Crystal & Space group & System & Method & Median mean free path of heat-carrying phonons [nm] \\
\hline
Ba15MgSn8O32 (barium magnesium tin oxide) & Cm & 300 K & ML-DFT-r2SCAN & 28.5 \\